Surrogate-model predictions

Formula & Theory & Remark & Work of separation [J/m²] \\
\hline
Ga (010) deposited on fluorite-type PbF2 (110) & surrogate r²SCAN+rVV10 & this method failed a lab check: a work of adhesion's change between two substrates & 0.55 \\
Fm-3m Al(111) on P4/nmm PaAs2(001) & surrogate r²SCAN+rVV10 & - & 1.25 \\